A fitted model's guesses for real and hypothetical materials (not simulated directly).

| Crystal | Space group | System | Theory | Remark | Result |
|---|---|---|---|---|---|
| orthorhombic AgIn₅S₈ | Cmcm, No. 63 | - | ML-r2SCAN+rVV10 | - | bulk modulus B 74 GPa |
| orthorhombic FeSbS₃ | Cmc2₁, No. 36 | - | ML-r2SCAN+rVV10 | - | formation energy from the elements -0.36 eV/atom |
| hexagonal magnesium tellurite | P6₃22, No. 182 | V_{O}⁰, O-rich conditions | ML-DFT (r2SCAN) | - | formation energy 3.42 eV |
| orthorhombic SrTaAsO₆(211) surface | Pbcn, No. 60 | - | ML-r2SCAN+rVV10 | - | E_vac − E_VBM 7.00 eV |
| tetragonal LaPd₂Ca₂(100) surface | P4/nmm, No. 129 | - | ML-r2SCAN+rVV10 | - | work function 2.88 eV |
| triclinic Ge₈F₁₁ClB₄S | P1̄, No. 2 | - | ML-r2SCAN+rVV10 | - | effective hole mass 1.59 m₀ |
| LaAlO₃/YAl₀.₇₅Sc₀.₂₅O₃ heterostructure, pseudomorphic on SrTiO₃(001) | - | - | an ML model of a dielectric-dependent hybrid + SOC | this method failed a lab check | VBO (LaAlO₃ relative to YAl₀.₇₅Sc₀.₂₅O₃) 0.19 eV |
| rhombohedral Ga₁₅BiO₂₄ | R3, No. 146 | - | ML-DFT (r2SCAN) | - | estimated E_gap 2.88 eV |